Surrogate-model predictions

estimated HSE06 predicts that the first-neighbour pair formed by Ti substituting for Si and an interstitial Co atom in 4H-SiC has a binding energy of the complex formed via Ti_Si(0) + Co_i(0) → Ti_Si–Co_i(0) of 0.83 eV.